ML estimates for materials that may not exist (not calculations).

Calculations on the Ga6GeSe10 (01-12) surface (space group R-3m, rhombohedral) (from the bulk band edges) with ML-r2SCAN+rVV10 yield an ionization potential of 5.53 eV.

Calculations on the O6RuSi2 (11-2) surface (space group C2/c, monoclinic) (from the bulk band edges) with ML-r2SCAN yield an ionization potential of 6.63 eV.